Properties predicted by machine learning for materials that may not exist (not first-principles results)

[ML-r2SCAN+rVV10] Hg3In2Te6 (mercury indium telluride) (R3, #146), (10-10) face: specific surface energy = 0.35 J m-2
[ML-DFT (r2SCAN)] germanium(IV) nitride(10-10) surface (P63/m, #176): specific surface energy = 1.79 J m-2